Machine-learning estimates, not calculations

crystal  space group  case  method  remark  result
cubic In2O3  -  substitutional Ta on the In site in the first coordination shell of an extra C atom between lattice sites  estimated HSE06  -  binding energy (positive if they attract) (Ta_In(+2) + C_i(0) → Ta_In–C_i(+2)) 0.53 eV
c-BN  -  Cl_N-Se_N pair  ML-HSE06  -  equilibrium binding energy at the conduction band's bottom 0.76 eV
monoclinic HfO2  -  single C atom replacing O and one W atom in place of a host Hf atom on neighbouring sites  ML-estimated HSE06  -  binding energy, neutral complex from neutral partners 3.41 eV
zinc-blende GaP  -  S in interstitial configuration [0]  estimated HSE06  -  activation energy for migration 0.94 eV
GaN  -  As_Ga–V_Ga complex [-1], wurtzite  ML-predicted r2SCAN  -  migration enthalpy 2.88 eV
Hf0.5Zr0.5O2 in hafnia's polar orthorhombic form, with Hf and Zr in alternate (001) planes  -  Hf atom occupying a Zr site next to La on the Zr site  ML-HSE06  -  pair binding energy for a Fermi level at the host's own trapped hole's level 0.14 eV
α-quartz GeO2  P3121  nitrogen substituting for oxygen next to titanium at a germanium site  ML-HSE06  -  binding energy (attraction positive) for N_O(+2) + Ti_Ge(0) → N_O–Ti_Ge(+2) 0.36 eV
fcc Ag  -  Ga_Ag with a neighbouring V_Ag  ML-estimated r2SCAN  -  migration barrier 0.56 eV
La2O3  P-3m1  0 state of Ta on interstitial sites, hexagonal  surrogate HSE06  -  kinetic barrier to long-range diffusion 1.37 eV
litharge-type SnO  -  tungsten atom occupying a tin site beside a sulfur atom occupying an oxygen site  surrogate HSE06  shallow levels aren't counted  thermodynamic +2/0 level above the valence band 0.46 eV
β-Ga2O3  -  C_Ga substitutional defect with Mg at a site normally held by Ga as its nearest neighbour  ML-estimated HSE06  -  fixed-charge binding energy for C_Ga(+1) + Mg_Ga(-1) → C_Ga–Mg_Ga(0) 0.7 eV
cubic Y2O3  Ia-3  complex of Zr replacing an Y atom and an extra, interstitial Co atom  ML-predicted HSE06  -  charge-neutral pair binding energy 0.57 eV
Cu2O  Pn-3m  molybdenum in place of one copper atom beside barium at a copper site  ML-estimated HSE06  shallow levels aren't counted  +1/0 level, VBM-referenced 2 eV
wurtzite AlN  P63mc  Ge on Al's site next to Mn on Al's site  ML-estimated HSE06  shallow levels aren't counted  transition level above valence band (+2/+1) 0.8 eV
fluorite CaF2  -  substitutional Te on the F site with a single H interstitial as its nearest neighbour  estimated HSE06  shallow levels aren't counted  +4/+2 thermodynamic level (from VBM) 1.73 eV
CoSi2  Fm-3m  substitutional Ag on the Si sublattice diffusing with a Si vacancy, fluorite-type  ML-predicted r2SCAN  -  migration barrier 1.88 eV
C  Fd-3m  Pd_C substitution next to a Sn_C substitution  ML-estimated HSE06  -  binding energy of the neutral pair 0.82 eV
zinc-blende SiGe  -  phosphorus on the silicon site next to interstitial copper, an ordered alloy  surrogate HSE06  shallow levels aren't counted  +2/0 transition level relative to the CBM (downward) 0.54 eV
4H-SiC  P63mc  C_Si-Zn_Si pair  ML-estimated HSE06  -  energy gain upon C_Si(0) + Zn_Si(-1) → C_Si–Zn_Si(-1) 0.33 eV
GaSb  F-43m  mobile interstitial Ta in charge state 0, zinc-blende  ML-HSE06  -  diffusion barrier 1.53 eV
α-quartz SiO2  P3221  nearest-neighbour pair of the Al-on-Si substitution and O at an interstitial site  surrogate HSE06  shallow levels aren't counted  transition level above valence band (0/-1) 2.78 eV
zinc-blende ZnS  -  Zr on the Zn site next to interstitial N  ML-HSE06  shallow levels aren't counted  transition level above valence band (+2/+1) 0.2 eV
zinc-blende AlAs  F-43m  O on As's site next to interstitial Fe  surrogate HSE06  shallow levels aren't counted  transition level below conduction band (0/-1) 0.58 eV
zinc-blende GaAs  F-43m  Ta on Ga's site next to Zr on Ga's site  ML-predicted HSE06  -  stabilization energy of the pair in Ta_Ga(+2) + Zr_Ga(+1) → Ta_Ga–Zr_Ga(+3) -0.52 eV
orthorhombic Si2N2O  -  P_N-Sb_Si pair  estimated HSE06  -  binding energy (positive if they attract) (between neutral defects) 0.91 eV
monoclinic ZrO2  -  Te_O substitutional defect paired with the Nb-on-Zr substitution at nearest-neighbour distance  ML-estimated HSE06  -  reaction energy gain for Nb_Zr(+1) + Te_O(+6) → Nb_Zr–Te_O(+7) -0.65 eV
silicon  -  In_Si-Zn_Si complex  ML-estimated HSE06  shallow levels aren't counted  (0/-1) level measured from the valence band maximum 0.51 eV
zircon (ZrSiO4)  -  nearest-neighbour configuration of Lu at a site normally held by Zr and substitutional N on the O site  ML-predicted HSE06  -  binding energy of the complex formed via Lu_Zr(-1) + N_O(+1) → Lu_Zr–N_O(0) 0.5 eV
hafnon (HfSiO4)  -  Fe replacing a Hf atom paired with substitutional Zr on the Si sublattice  ML-predicted HSE06  -  binding energy (Fermi level at mid-gap) 0.44 eV
corundum (Al2O3)  -  Na-on-Al substitution as a nearest neighbour of a single H interstitial  ML-HSE06  -  stabilization energy of the pair in Na_Al(-2) + H_i(-1) → Na_Al–H_i(-3) -0.49 eV
TaC  Fm-3m  substitutional Be on the Ta sublattice diffusing with a Ta vacancy, rock-salt  estimated r2SCAN  -  diffusion barrier 4.19 eV
bulk 2H-WS2  -  F substituting for S and Si on the W sublattice on neighbouring sites  surrogate HSE06  shallow levels aren't counted  charge transition level (0/-1) below the conduction band minimum 1.21 eV